Predictions of a model fitted to DFT for materials that may not exist

ErMg5 (No. 12) | ML-DFT-r2SCAN | bulk resistivity at room temperature: 15.8 μΩ-cm
C3H13CaO11P (No. 4) | ML-r²SCAN and r²SCAN+rVV10 | εs: 5.10
Ta2NiP (No. 38) | ML-DFT-r2SCAN | formation energy: -0.71 eV/atom
YTc gate electrode on amorphous HfO2 | ML-DFT-r2SCAN (remark: a learned potential made the glass; this method failed a lab check) | WF_eff: 3.31 eV
Pd2AgAu2 (No. 65) | ML-DFT-r2SCAN | bulk modulus B0: 152 GPa
palladium (No. 225), single tin impurity atom | ML-DFT-r2SCAN | heat of solution ΔH_sol from the pure element: -2.04 eV
Hg0.375Cd0.625S/Hg0.375Cd0.625S0.875Te0.125 heterostructure on CdS(001) | ML-HSE06+SOC (remark: this method failed a lab check) | ΔEc (Hg0.375Cd0.625S0.875Te0.125 relative to Hg0.375Cd0.625S): -0.01 eV
Co3Pb gate electrode on amorphous ZrO2, with 7 interfacial O atoms per nm² | ML-DFT-r2SCAN (remark: a learned potential made the glass) | W_sep (unrelaxed): 1.91 J m-2
TiTcCoGe (No. 216) | ML-DFT-r2SCAN | ε∞: 31.2
Ca3Cr3Sn2N5 (No. 11), (10-1) surface plane | ML-DFT-r2SCAN | vacuum work function: 3.35 eV
SrZnSe2O6 (No. 61) | ML-DFT-r2SCAN | formation energy: -1.62 eV/atom
Rh3IrPt12 (P4/mmm), neutral Pt vacancy, Pt-rich | ML-DFT-r2SCAN | E_form: 0.76 eV
Mn2Ga12Ge3Ru4 (P-4m2) | an ML model of an optimally tuned hybrid with spin-orbit coupling | predicted energy gap: 0.42 eV
Sc5HfNi6 (No. 71), Hf–Ni antisite pair, charge: 0 | ML-DFT-r2SCAN | ΔE for site exchange of a nearby atom pair: 1.70 eV
InRu2Ir2Ga2As2 (No. 115), (100) surface plane | ML-DFT-r2SCAN | surface energy γ: 1.29 J m-2
calcium ferrite (No. 63) | ML-DFT-r2SCAN | ε∞: 5.94
Ca3Mg8BeMo4N16 (No. 1) | ML-DFT-r2SCAN | ε∞: 5.18
La2Si2As2N3H (No. 4) | ML-DFT-PBEsol | modulus of elasticity in shear: 43.6 GPa
YCu5 on c-BN(110) | ML-DFT-r2SCAN | interface energy E_int: 3.17 J m-2
CdAl3SiP5 (No. 20), temperature: 300 | ML-DFT-r2SCAN | Tr(κL)/3 of the isotopically pure material at 300 K (BTE, r2SCAN functional): 19.0 W m-1 K-1
FeNO5 (No. 166) | ML-DFT-HSE06 | predicted energy gap: 2.75 eV
Ge20Sb22Te58 glass | ML-r²SCAN with HSE06's shift (remark: a learned potential made the glass; this method failed a lab check) | predicted E_Tauc: 0.57 eV
Cr3O7 (No. 129) | ML-DFT-r2SCAN | bulk modulus B0: 63 GPa
CsTlSO4 (No. 63) | ML-DFT-HSE06 | predicted energy gap: 4.96 eV